Estimates from a network trained on simulations for possibly hypothetical materials (not first-principles results).

- FrReO$_{4}$ (space group Pnma, no. 62): ML-PBE0 high-frequency dielectric constant 2.39
- non-crystalline 83ZrO$_{2}$·17TiO$_{2}$: ML-r2SCAN+rVV10 (remark: a learned potential made the glass) mass per unit volume 5.29 g cm⁻³
- Ta(110) on top of SrMoO$_{4}$(001): ML-r2SCAN+rVV10 with HSE06 band edges n-type Schottky barrier height 0.71 eV
- Mg3Hf2N6 (space group I4/mmm), (101) surface: ML-r2SCAN surface energy γ 0.84 J/m2
- LaSe(100) [Fm$\bar{3}$m]/Cu$_{2}$CdSnS$_{4}$(001) [I$\bar{4}$2m] interface: ML-r2SCAN+rVV10 (remark: this method failed a lab check) interfacial work of separation 1.68 J/m2
- Cd$_{2}$SiO$_{4}$ (space group I$\bar{4}$2d, no. 122): ML-r2SCAN, quasi-harmonic to first order r²SCAN orientation-averaged coefficient of linear thermal expansion at room temperature 2.0 ppm/K
- Ba3SrCa3Al2V (space group Amm2): ML-r2SCAN+U elastic shear modulus 10.4 GPa
- HfTi$_{2}$WC$_{4}$ (space group P6$_{3}$/mmc, no. 194), (10$\bar{1}$2) surface: ML-r2SCAN surface energy γ 2.79 J/m2
- Au8Tl (space group P2221): ML-r2SCAN formation energy per atom 0.02 eV/atom
- non-crystalline Ge$_{29}$Sb$_{17}$Se$_{54}$: ML-r2SCAN with HSE06's shift (remark: a learned potential made the glass; this method failed a lab check) estimated Tauc bandgap E$_{g}$ 1.05 eV
- ErSc$_{4}$UGe$_{2}$Au$_{2}$ (space group I4/mmm, no. 139): ML-r2SCAN electron-phonon resistivity at 300 K 92 μΩ cm
- Ni$_{16}$GeSi$_{5}$ (space group P$\bar{1}$, no. 2): ML-r2SCAN formation energy per atom -0.42 eV/atom
- Pa$_{6}$Te$_{3}$As$_{2}$S$_{9}$ (space group Pmn2$_{1}$, no. 31): ML-r2SCAN and r2SCAN+rVV10 high-frequency dielectric constant 19.0
- Ca$_{3}$HfZr$_{2}$Ge$_{18}$ (space group Im$\bar{3}$m, no. 229): ML-r2SCAN bulk elastic modulus 78 GPa
- Fm-3m NaBr(100) on Fm-3m Li2Te(110): ML-r2SCAN+rVV10 with HSE06 band edges hole barrier from the film into the substrate -2.39 eV
- TiGe$_{2}$/AlGaAs$_{2}$(110) contact: ML-r2SCAN γ$_{int}$ 1.02 J/m2